- Mg2Ir2B (Immm), neutral Mg vacancy, Mg-rich: ML-r²SCAN formation enthalpy 2.26 eV